Within ML-r²SCAN+rVV10 with HSE06 band edges, TiN (110)/1L WS₂ (remark: this method failed a lab check) is found to have an electron barrier height of 0.32 eV.
ZrN (100)/1L GaS was studied in ML-r²SCAN+rVV10 with HSE06 band edges (remark: this method failed a lab check), where its electron barrier height equals 0.43 eV.
Within ML-r²SCAN+rVV10 with HSE06 band edges, NiTe₂/1L BiOCl (remark: this method failed a lab check) is found to have an electron barrier height of -0.01 eV.
Within ML-r²SCAN+rVV10 with HSE06 band edges, Co (0001)/1L ZrSe₂ (remark: this method failed a lab check) is found to have an electron barrier height of 0.27 eV.
Within ML-r²SCAN+rVV10 with HSE06 band edges, PdTe₂/1L SnSe (remark: this method failed a lab check) is found to have an electron barrier height of 1.09 eV.
Ni (111)/1L MoSi₂N₄ was studied in ML-r²SCAN+rVV10 with HSE06 band edges (remark: this method failed a lab check), where its electron barrier height equals 0.23 eV.
Within ML-r²SCAN+rVV10 with HSE06 band edges, Au (100)/1L WSi₂N₄ (remark: this method failed a lab check) is found to have an electron barrier height of 1.48 eV.
Within ML-r²SCAN+rVV10 with HSE06 band edges, TiSe₂/1L PdSe₂ (remark: this method failed a lab check) is found to have an electron barrier height of 1.61 eV.
Ta₂Se/1L ZrS₂ was studied in ML-r²SCAN+rVV10 with HSE06 band edges (remark: this method failed a lab check), where its electron barrier height equals 0.26 eV.
Within ML-r²SCAN+rVV10 with HSE06 band edges, Ir (110)/1L ZrNCl (remark: this method failed a lab check) is found to have an electron barrier height of 0.12 eV.
Within ML-r²SCAN+rVV10 with HSE06 band edges, monolayer InSe on Ti3C2Cl2 (remark: this method failed a lab check) is found to have an electron barrier height of 0.56 eV.
In (001)/1L ZrS₃ was studied in ML-r²SCAN+rVV10 with HSE06 band edges (remark: this method failed a lab check), where its electron barrier height equals 0.07 eV.
Within ML-r²SCAN+rVV10 with HSE06 band edges, PtTe/1L PdS₂ (remark: this method failed a lab check) is found to have an electron barrier height of 0.83 eV.
Pt₃Sn (111)/1L InSe was studied in ML-r²SCAN+rVV10 with HSE06 band edges (remark: this method failed a lab check), where its electron barrier height equals 0.63 eV.
Ni (111)/1L InSe was studied in ML-r²SCAN+rVV10 with HSE06 band edges (remark: this method failed a lab check), where its electron barrier height equals 0.35 eV.
As (0001)/1L BiOBr was studied in ML-r²SCAN+rVV10 with HSE06 band edges (remark: this method failed a lab check), where its electron barrier height equals -0.14 eV.
Within ML-r²SCAN+rVV10 with HSE06 band edges, Td-MoTe₂/1L ZrS₃ (remark: this method failed a lab check) is found to have an electron barrier height of 0.25 eV.
monolayer PbI2 on NbSe2 was studied in ML-r²SCAN+rVV10 with HSE06 band edges (remark: this method failed a lab check), where its electron barrier height equals 1.51 eV.
HfTe₂/1L SnO was studied in ML-r²SCAN+rVV10 with HSE06 band edges (remark: this method failed a lab check), where its electron barrier height equals 2.63 eV.
Within ML-r²SCAN+rVV10 with HSE06 band edges, Ru (101̄1)/1L ZrNCl (remark: this method failed a lab check) is found to have an electron barrier height of 0.08 eV.
Within ML-r²SCAN+rVV10 with HSE06 band edges, Pd (110)/1L Bi₂Te₃ (remark: this method failed a lab check) is found to have an electron barrier height of -0.34 eV.
Within ML-r²SCAN+rVV10 with HSE06 band edges, Ru (101̄0)/1L Bi₂Te₃ (remark: this method failed a lab check) is found to have an electron barrier height of -0.52 eV.
Within ML-r²SCAN+rVV10 with HSE06 band edges, Ti₂CCl₂/1L WSSe (S side down) (remark: this method failed a lab check) is found to have an electron barrier height of 0.72 eV.
CuZn (110)/1L GaTe was studied in ML-r²SCAN+rVV10 with HSE06 band edges (remark: this method failed a lab check), where its electron barrier height equals 0.58 eV.